Approximate values: calculated results with some random noise added.

Approximate r²SCAN puts the grain-boundary segregation free energy ΔG_seg for titanium containing dissolved beryllium at 500 kelvin at about -0.36 eV.
For the electron Schottky barrier for Al on AlGaAs2(001) (remark: this method failed a lab check: a barrier's change between two contacts on one III–V crystal; this method failed a lab check: a barrier's change between two nitrides or other such compounds on Si or Ge), the approximate r2SCAN with HSE06 band edges value is about 1.09 eV.
Q: What is the approximate r²SCAN relative energy of the most stable configuration found at 4.79 Å separation (q = 0, closest pair set to zero) for F on O's site next to Sr on La's site in hexagonal La2O3 (P-3m1)? A: -0.1 eV.
Within approximate r2SCAN+rVV10 with HSE06 band edges, the band offset CBM(film) − CBM(substrate) for the I4/mmm BaO₂ (001)/P3̄m1 ZrSe₂ (0001) heterojunction comes to 2.4 eV.
In the case of migration of the arsenic interstitial in HfSiO₄ (hafnium(IV) silicate) (I4₁/amd, tetragonal, zircon-type, singly negative), the migration barrier ΔE_m in all three dimensions (upper limit) from approximate r²SCAN is about 1.1 eV.
The approximate r2SCAN (VASP, relaxed, spin orbit: False) dopant segregation energy referenced to the bulk for In for Si in plane 3 (site 1, with 4 Si as neighbours) at a contact of amorphous Mo0.33Si0.67 on Si, sample 3 is -0.2 eV.
Using approximate r²SCAN, we find that the diffusion activation energy Q for migration of the Mn_Al–V_Al pair in Al (aluminium) is 2.25 eV.
The short answer is that the approximate r2SCAN with HSE06 band edges hole Schottky barrier for a Ni₂P/GaN (0001̄) Schottky junction (remark: this method failed its lab check) is 2.9 eV.
What does approximate HSE give for the complex binding energy for neutral pair from neutral constituents (positive = bound) of a defect pair of a tin dopant on a hafnium site and hydrogen in an interstitial position (Sn_Hf–Hᵢ) in monoclinic hafnium(IV) oxide? about 1.5 eV.
Applied to the Pnna GeAsSe (001)/R3̄c Ga₂O₃ (011̄2) heterojunction, approximate r2SCAN+rVV10 with HSE06 band edges gives the band offset VBM(film) − VBM(substrate) as about 1.41 eV.
Estimated complex binding energy for (Mg_Hf-S_O)⁴⁺ from Mg_Hf⁰ + S_O⁴⁺ (positive = bound) for Mg on Hf's site next to S on O's site in monoclinic HfO2 (P21/c) (remark: Mg_Hf–S_O(+4) may not be converged) (approximate HSE): 4.54 eV.
For the charge-state transition level (+/0) referenced to the VBM of Ge on Si's site next to N on Si's site in diamond cubic Si (Fd-3m), approximate HSE yields about 0.00 eV.
For crystalline TiWC2 on amorphous HfSiO4 with 4.5 O/nm² between them (remark: a learned potential made the glass), we find the approximate r²SCAN work of adhesion W_ad for rigid separation to be 1.8 J m-2.
Note on migration of the tungsten interstitial in SrTiO₃ (strontium titanium trioxide) (I4/mcm, tetragonal, tetragonal, net charge +6) (remark: In r2SCAN a form with the displaced host atom further from the guest, or the host further rearranged, lies up to 0.1 eV below the lowest compact form): energy barrier for three-dimensional migration with approximate r²SCAN is about 3.91 eV.
